ML-HSE06 + spin-orbit coupling gives the interface of InSb with MgSe0.25Te0.75, pseudomorphic on GaSb(001) (remark: this method failed a lab check) a barrier height for holes going from InSb to MgSe0.25Te0.75 of 1.73 eV.

ML-r2SCAN+rVV10 predicts that a (11-22) slab of CdEuHP (P3m1) has a γ_surf of 0.85 J m-2.

ML-r2SCAN+rVV10 gives C22H16As2O8 (P-1) an enthalpy of formation of -0.30 eV atom⁻¹.

ML-r2SCAN+rVV10 gives tetragonal NbAs(001) on rock-salt NiO(100) (remark: this method failed a lab check) a work of interfacial separation of 2.99 J m-2.

ML-DFT-r2SCAN gives TaNbMoMn (F-43m) an estimated energy gap of 0.00 eV.

ML-DFT-r2SCAN predicts that Co3Li6NbS4Te6 (P63/m) has an enthalpy of formation of -0.76 eV atom⁻¹.

ML-DFT-HSE06 gives a vacancy on the oxygen sublattice in La2O6PdZn (P21/c) (remark: further charges may be stable) a (+1/0) donor level above the valence band of 1.30 eV.

ML-r2SCAN with HSE06 band edges gives substitutional aluminum on the zinc site in AgFeGaSe4Zn (I-4) (in the growth limit that most favours this defect) (remark: further charges may be stable) a defect formation enthalpy with the Fermi energy at midgap of 0.46 eV.

ML-r2SCAN+rVV10 predicts that a-Sn14Ge31Se55 (at.%) (remark: a learned potential made the glass) has a formation energy of -0.22 eV atom⁻¹.

ML-DFT-HSE06 predicts that CoHfS3 (Pnma) has an estimated energy gap of 1.24 eV.

ML-DFT-r2SCAN predicts that AlMgN3Sn (I-42d) has a low-frequency dielectric constant of 9.2.

ML-r2SCAN+U gives Ac3Ni3O27Re3V4 (P21) a mh* of 22.2 m0.

ML-r2SCAN+rVV10 gives amorphous In45Zn27Ni16Mg12 oxide (remark: a learned potential made the glass) an elastic modulus of 105 GPa.

ML-DFT-PBEsol gives the (100) surface of La5TlSi2 (I4/mcm) a WF of 2.77 eV.

ML-DFT-r2SCAN predicts that the (001) surface of CaRh4Si (Pnma) has a WF of 3.82 eV.

ML-DFT-r2SCAN gives OsSc8Zn2 (Immm) an enthalpy of formation of -0.26 eV atom⁻¹.